Approximate values: calculated results with some random noise added.

The entry for diffusion of interstitial titanium in ordered zinc blende In<sub>0.5</sub>Ga<sub>0.5</sub>As (2+ charge state, unpaired electrons: 2) records the approximate r2SCAN meta-GGA migration energy for two-dimensional diffusion in the (0 0 1) plane as about 1.35 eV.
Approximate HSE06 hybrid DFT | vacancy-mediated magnesium diffusion on the aluminum sublattice in aluminum nitride (4- charge state) (remark: The guest and the vacancy have formal charges of one sign, so they may repel, and be kept together only by the definition) | migration energy for two-dimensional diffusion in the (0 0 1) plane | about 1.9 eV
For silicon on the indium site paired with sulfur on the phosphorus site in indium phosphide (remark: at or just beyond a band edge in HSE06), we find the approximate r2SCAN meta-GGA (+1/0) CTL above the VBM to be about 1.3 eV.
For a system consisting of C_Si at the a-Ti<sub>0.62</sub>(Si,Ge)0.38/Si<sub>0.5</sub>Ge<sub>0.5</sub> contact (sample 1, plane 3, site 2, neighbours: 2 Ge, 2 Si), the approximate r2SCAN (VASP, unrelaxed, k points: 4) ΔSBH for electrons is 0.10 eV.
Within the approximate HSE06 hybrid DFT approximation, the association energy for neutral pair from neutral constituents (> 0 is attractive) for Al on Si's site next to Sn on Si's site in diamond cubic Si (Fd-3m) (remark: Al_Si–Sn_Si(0) may not be converged) takes the value -0.1 eV.
Approximate r2SCAN meta-GGA predicts the partitioning energy (bulk Si<sub>0.75</sub>Ge<sub>0.25</sub> minus bulk Si) for Pb in place of Ge or Si at the interface of Si0.75Ge0.25 on Si(110) (1.19×10¹⁴ per cm²) (remark: the alloy is an ordered stand-in) to be about -0.1 eV.
